ML-r2SCAN+rVV10 predicts that Mg5PoTe4 (I-4) has an estimated energy gap of 2.7 eV.